Estimated by a model fitted to DFT

formula  space group  case  functional  remark  result
ZnSe  F-43m  interstitially diffusing Ti with charge +3, zinc-blende  ML-r2SCAN  -  migration barrier 1.42 eV
HfO2  Pca21  nearest-neighbour pair of the Mg-on-Hf substitution and one Re atom in place of a host Hf atom  ML-estimated HSE06  shallow levels aren't counted  transition level above valence band (0/-1) 3.07 eV
zinc-blende GaAs  -  Li interstitial immediately neighbouring an interstitial Mn atom  surrogate HSE06  -  complex binding energy for total charge +2 -0.07 eV
zinc-blende GaP  -  nearest-neighbour configuration of C occupying one P site and Zn substituting for Ga  surrogate HSE06  shallow levels aren't counted  E(-1/-2) − E_VBM 0.34 eV